Estimates for ideal, clean interfaces

| compound | theory | remark | work of separation W$_{sep}$ [J/m2] |
|---|---|---|---|
| Pb(100)/AlN(10$\bar{1}$0) | surrogate r2SCAN+rVV10 | this method failed a lab check: work of separation | 0.97 |
| Ag(001) coating on W$_{2}$C(101) | surrogate r2SCAN+rVV10 | this method has passed no lab check, and failed one on pairs that react | 2.63 |
| NiS(02$\bar{2}$1)/Zn(0001) | surrogate r2SCAN+rVV10 | - | 1.21 |
| Ta$_{2}$AlC(0001)/SiC(111)A (F$\bar{4}$3m) | surrogate r2SCAN+rVV10 | this method failed a lab check: work of separation | 5.26 |